These calculated values have been blurred a little, so none is exact

{"formula": "rutile O2Sn", "case": "diffusion of interstitial tungsten, charge state +3, unpaired electrons: 1", "xc": "approximate r²SCAN", "remark": "r2SCAN's barrier changed by +0.36 eV from the smaller supercell to the larger, so it may not be converged in the cell's size; In r2SCAN, at the lowest form, a mostly filled level lies 0.40 eV above the host's conduction edge, so with that method's gap the defect may not hold this charge there", "ΔE_m for migration in the (0 0 1) plane [eV]": 1.66}
{"formula": "HfO2", "sg": "Pca21", "case": "H migration by the interstitial mechanism, polar orthorhombic, charge +1", "xc": "approximate r²SCAN", "migration barrier along [0 0 1] [eV]": 0.87}
{"formula": "Si3N4", "sg": "P63/m", "case": "Cr migration by the interstitial mechanism, β-phase, charge +2, unpaired electrons: 4", "xc": "approximate r²SCAN", "migration barrier along [0 0 1] [eV]": 0.5}
{"formula": "Ge", "sg": "Fd-3m", "case": "Br migration by the interstitial mechanism, diamond-cubic, charge +1", "xc": "approximate r²SCAN", "migration energy (E_m) for three-dimensional transport [eV]": 1.84}